According to ML-hybrid DFT (HSE06), the (100) surface plane of Mg2V2O7 (magnesium pyrovanadate) (C2/c, #15) (from the bulk band edges) has an ionization energy of 9.21 eV.

According to ML-DFT (r2SCAN), Sc3PtLi3O8 (0001) (R-3m, #166) (from the bulk band edges) has an ionization energy of 4.20 eV.

According to ML-hybrid DFT (HSE06), the (110) surface of LaCuSe2 (Pbcm) (from the bulk band edges) has an ionization energy of 5.27 eV.

At the ML-hybrid DFT (HSE06) level, VKH6 (001) (P42/mcm, #132) (from the bulk band edges) shows an ionization energy of 5.57 eV.